Estimates from a network trained on simulations for known or invented materials (not calculations):

compound & symmetry & case & functional & remark & result \\
\hline
orthorhombic PbSnTe3 & Pnma, No. 62 & (101) surface & ML-r²SCAN+rVV10 & - & surface energy per unit area 0.3 J/m2 \\
Bi2H13C6NCl2O11 & Cc & - & ML-r²SCAN+U+rVV10 & - & mh* 8 m_e \\
glassy Ta0.72Al0.23Te0.05O2.245 & - & - & ML-r²SCAN+rVV10 & a learned potential made the glass & E-modulus 92 GPa \\
orthorhombic BeGd2O5Sr & Pna21, No. 33 & at 300 K & ML-r²SCAN & - & lattice thermal conductivity without isotope scattering 2.4 W/m-K \\
tetragonal F6MnPbV & P42nm, No. 102 & at 300 K & ML-r²SCAN+U & - & lattice thermal conductivity without isotope scattering 1.9 W/m-K \\
glassy Al17S11Se32Te40 & - & - & ML-r²SCAN+rVV10 & a learned potential made the glass & E-modulus 21 GPa \\
monoclinic Cl6K2Th & P21/c, No. 14 & As atom occupying a Cl lattice site (AsCl) & ML-r²SCAN+rVV10 with HSE06 band edges & further charges may be stable & trap level Et − Ev (0/-) 3.5 eV \\
Ba3Ti2O7 & Fmm2 & interstitial O & ML-HSE & further charges may be stable & trap level Et − Ev (+/0) 0.8 eV \\
fcc indium & - & Sr at infinite dilution & ML-r²SCAN & - & heat of solution ΔH_sol from the pure element -1.4 eV \\
junction between In0.9375Ga0.0625As0.9375Sb0.0625 and In0.375Ga0.625As0.5Sb0.5, strained to GaAs0.1875Sb0.8125 (001) & - & - & ML-HSE06 + SOC & this method failed a lab check & conduction-band offset (In0.375Ga0.625As0.5Sb0.5 minus In0.9375Ga0.0625As0.9375Sb0.0625) 0.4 eV \\
junction between Mg0.375Hg0.625S and Al0.6875Ga0.3125As0.375P0.625, strained to ZnSe0.8125Te0.1875 (001) & - & - & ML-HSE06 + SOC & this method failed a lab check & valence-band offset (Hg0.625Mg0.375S minus Al0.6875Ga0.3125As0.375P0.625) -0.7 eV \\
Bi4OTe3IF3 & Imm2 & - & ML-r²SCAN & - & electronic dielectric permittivity εel (r2SCAN meta-GGA) 10 \\
Mg3Sc3Sb6AsO18 & I222 & - & ML-r²SCAN+rVV10 & - & modulus of elasticity in shear 49 GPa \\
glassy Si0.51Li0.27B0.22O1.485 & - & - & ML-r²SCAN with HSE06's shift & a learned potential made the glass; this method failed a lab check & predicted optical band gap Eg from the Tauc plot 7.2 eV \\
rhombohedral bismuth & R-3m, No. 166 & Mn at infinite dilution & ML-r²SCAN+rVV10 & - & heat of solution ΔH_sol from the pure element 1.0 eV \\
cubic MnMo & Fd-3m, No. 227 & - & ML-r²SCAN & - & ωp 3.9 eV \\